Estimated by a model fitted to DFT

compound; symmetry; case; functional; remark; result
4H-SiC; -; nearest-neighbor Zr_Si–Fe_C pair; ML-DFT-HSE06; -; pairing energy (Fe_C^2+ + Zr_Si^0 → (Fe_C–Zr_Si)^2+, positive means attraction) 0.66 eV
orthorhombic HfO2; Pca21; nearest-neighbor O_i–In_Hf pair; ML-predicted DFT-HSE06; shallow levels aren't counted; trap level Et − Ev (-/+) 1.21 eV